Estimates, from a fitted model

# ML-estimated thermal conductivity [W/(m K)]; ML-estimated Debye characteristic temperature [kelvins]; ML-estimated volume per atom [Å³/atom]
AlSiLa3 is 2.53 228 30
Mn3Tl2Se6O18 (P-1) is 1.25 263 14.9
EuLi3F6 is 2.97 426 10.8
Ta11Ni2S8 is 4.08 268 17.8
BaBi0.25As0.75Te3 is 0.441 162 35
NdTmO3 (Pnma) is 2.21 410 14.3
TiIrSn is 9.4 269 19.5
Sr0.03Eu0.97Te is 2.16 187 36